Machine-learning estimates, not calculations

Formula, System, Functional, Migration barrier [eV]
α-quartz O2Si, "diffusion of the P_O-V_O complex, q = 0", ML-r²SCAN, 4.23
rhombohedral LiO3Ta, "Co_i migration, q = +1", ML-HSE06, 1.32